Estimates, from a fitted model

For each compound: ML-estimated Debye temperature [kelvin]; ML-estimated linear thermal expansion coefficient [10⁻⁶ K⁻¹]
Ba0.95Mn2Bi2S0.05 is 170 18
AgPtSb2 is 190 13
tetragonal LaIr2Sn2 [I4/mmm, tetragonal] is 210 11
tetragonal LaNi2P0.3Ge1.7 [I4/mmm, tetragonal] is 320 14
CrRbS2 is 320 14
FeSb1.4P0.6 is 420 11
SrB3Cu is 570 10
WTb6O12 is 400 9
TiGaRh2 is 390 11
TaV1.2Fe0.8 is 350 7.1
WCoSr2Se6 is 200 15
Cs3P11H9N0.75C2.25 is 190 28
InMn2Pr4Ge4 is 260 14
Ta2V1.59Si2.41 is 460 8
Te2FI is 140 25
Sr2CuTe0.87W0.13O6 is 390 11